## rhombohedral GaAlP₂ (R3m), V_Al
ML-r²SCAN with HSE06 band edges results
remark: further charges may be stable
acceptor ionization energy (0/-): 0.94 eV

## monoclinic V₃AsO₉ (Cc), W_As
ML-r²SCAN with HSE06 band edges results
remark: further charges may be stable
acceptor ionization energy (0/-): 3.41 eV

## ZnGeAs2 (I-42d), O on As's site
ML-r²SCAN with HSE06 band edges results
remark: further charges may be stable
acceptor ionization energy (0/-): 0.44 eV

## Lu4Sn3O12 (P-1), C on Sn's site
ML-HSE results
remark: further charges may be stable
acceptor ionization energy (0/-): 4.12 eV

## tetragonal Ca₂SiO₄ (I4/mmm), Li_Ca
ML-HSE results
remark: further charges may be stable
acceptor ionization energy (0/-): 0.40 eV

## tetragonal Cs₂RbNa₂LaMo₃S₁₂ (P-4), S_Mo
ML-r²SCAN with HSE06 band edges results
remark: further charges may be stable
acceptor ionization energy (0/-): 1.32 eV

## monoclinic Gd₂Ag₂SeS₃ (Cm), Li_Gd
ML-r²SCAN+rVV10 with HSE06 band edges results
remark: further charges may be stable
acceptor ionization energy (0/-): 0.05 eV

## tetragonal SrCaO₂ (I4₁/amd), C_O
ML-HSE results
remark: further charges may be stable
acceptor ionization energy (0/-): 3.34 eV

## monoclinic AlGa₇O₁₂ (C2/c), V_O
ML-HSE results
remark: further charges may be stable
acceptor ionization energy (0/-): 4.60 eV

## β-SnB₄O₇, Fe_Sn
ML-r²SCAN with HSE06 band edges results
remark: further charges may be stable
acceptor ionization energy (0/-): 3.78 eV

## cubic Ca₃SnO (Pm-3m), Li_Ca
ML-r²SCAN with HSE06 band edges results
remark: further charges may be stable
acceptor ionization energy (0/-): 0.00 eV

## tetragonal Ba₄CaZr₅O₁₅ (P4/mmm), La_Zr
ML-r²SCAN with HSE06 band edges results
remark: further charges may be stable
acceptor ionization energy (0/-): 0.82 eV

## La3Au3Bi4 (I-43d), V on Bi's site
ML-r²SCAN+rVV10 with HSE06 band edges results
remark: further charges may be stable
acceptor ionization energy (0/-): 0.35 eV

## hexagonal CsHoS₂ (P6₃/mmc), cesium-site vanadium
ML-HSE results
remark: further charges may be stable; 4f levels left out
acceptor ionization energy (0/-): 2.74 eV

## orthorhombic ZnSiAsP (I2₁2₁2₁), Al_Si
ML-r²SCAN with HSE06 band edges results
remark: further charges may be stable
acceptor ionization energy (0/-): 0.03 eV

## monoclinic CoAs₂, C_As
ML-r²SCAN with HSE06 band edges results
remark: further charges may be stable
acceptor ionization energy (0/-): 0.07 eV

## trigonal CaMgGaSiAs (P3m1), Al_Si
ML-HSE results
remark: further charges may be stable
acceptor ionization energy (0/-): 0.01 eV

## tetragonal AgCd₂AlTe₄ (I-42m), Sb_Te
ML-DD-RSH-CAM results
remark: further charges may be stable
acceptor ionization energy (0/-): 0.75 eV

## hexagonal BaZn(BO₃)F (P-6), Cl_O
ML-HSE results
remark: further charges may be stable
acceptor ionization energy (0/-): 4.88 eV

## cubic K₂O (Fm-3m), Oᵢ
ML-r²SCAN with HSE06 band edges results
remark: further charges may be stable
acceptor ionization energy (0/-): 2.29 eV

## orthorhombic GeS₂ (Fdd2), Al_Ge
ML-r²SCAN+rVV10 with HSE06 band edges results
remark: further charges may be stable
acceptor ionization energy (0/-): 1.06 eV

## trigonal Mg₆Cd₂SeS₇ (P3m1), V_Se
ML-r²SCAN with HSE06 band edges results
remark: further charges may be stable
acceptor ionization energy (0/-): 2.83 eV

## rhombohedral GaAlSb₂ (R3m), Te_Sb
ML-HSE results
remark: further charges may be stable
acceptor ionization energy (0/-): 1.27 eV

## monoclinic TiSnO₃ (P2₁/m), Hᵢ
ML-r²SCAN+rVV10 with HSE06 band edges results
remark: further charges may be stable
acceptor ionization energy (0/-): 2.59 eV